The standard ML-estimated bulk modulus B of PbSiH2O4 is 33.7 GPa.
The standard ML-estimated bulk modulus B of LaCo4Sb9Ge3 is 99 GPa.
The standard ML-estimated bulk modulus B of CaGe0.06Si1.94NiO6 is 112 GPa.
The standard ML-estimated bulk modulus B of CeCoAsO is 93 GPa.
The standard ML-estimated bulk modulus B of Yb2MnCl8 is 17.2 GPa.
The standard ML-estimated bulk modulus B of Si1.8Ge1.2B3O10.5 is 66 GPa.
The standard ML-estimated bulk modulus B of Fe85Ge15 is 141 GPa.
The standard ML-estimated bulk modulus B of CF3 is 11.4 GPa.